CdInAsS (space group R3m, No. 160), Sn substituting for In, defect formation energy minimized over growth conditions / ML-r²SCAN+rVV10 with HSE06 band edges (remark: further charges may be stable) / formation energy with Fermi level at valence band top (charge +1): -0.7 eV
Gd2Ni2Cd (space group P4/mbm, No. 127) / ML-r²SCAN / states at the Fermi level: 0.65 per eV per atom